{"formula": "triclinic Al3BCa4CrO14Si", "sg": "P1, No. 1", "xc": "ML-HSE06", "optical dielectric constant": 2.91}
{"formula": "CaRhF5", "sg": "C2/c", "xc": "ML-HSE06", "optical dielectric constant": 2.42}
{"formula": "cubic AsB3O6", "sg": "Pa-3, No. 205", "xc": "ML-HSE06", "optical dielectric constant": 2.36}
{"formula": "cuspidine-type Ga2Nd4O9", "xc": "ML-HSE06", "optical dielectric constant": 3.60}
{"formula": "monoclinic O8Pa2Te", "sg": "C2/m, No. 12", "xc": "ML-r²SCAN", "r2SCAN high-frequency relative permittivity": 4.72}
{"formula": "monoclinic InLiO6Zr2", "sg": "C2/c, No. 15", "xc": "ML-r²SCAN", "r2SCAN high-frequency relative permittivity": 3.98}
{"formula": "triclinic Ag8BiGa7O16", "sg": "P1, No. 1", "xc": "ML-HSE06", "optical dielectric constant": 4.26}
{"formula": "tetragonal Fe2O5SSr3", "sg": "P4/mmm, No. 123", "xc": "ML-r²SCAN", "optical dielectric constant": 5.26}
{"formula": "Cd2ZnGa3As3S3", "sg": "Pmm2", "xc": "ML-r2SCANh", "optical dielectric constant": 7.58}
{"formula": "CuVS2", "sg": "P63/mmc", "xc": "ML-r2SCAN and r2SCAN+rVV10", "optical dielectric constant": 15.8}
{"formula": "tetragonal S4SiSn", "sg": "I-4, No. 82", "xc": "ML-r²SCAN", "r2SCAN high-frequency relative permittivity": 5.17}
{"formula": "triclinic Al2H10LiN2Na", "sg": "P-1, No. 2", "xc": "ML-r²SCAN", "optical dielectric constant": 2.61}
{"formula": "MgBeSi2C3", "sg": "P63/mmc", "xc": "ML-r²SCAN", "r2SCAN high-frequency relative permittivity": 7.18}
{"formula": "cubic CaHgIn4S4Se4", "sg": "F-43m, No. 216", "xc": "ML-r²SCAN", "r2SCAN high-frequency relative permittivity": 7.35}
{"formula": "tetragonal Ba7O24Si8Sr", "sg": "P-42_1m, No. 113", "xc": "ML-r²SCAN", "optical dielectric constant": 2.76}
{"formula": "rhombohedral S4Si3Sn", "sg": "R3, No. 146", "xc": "ML-r2SCANh", "optical dielectric constant": 6.79}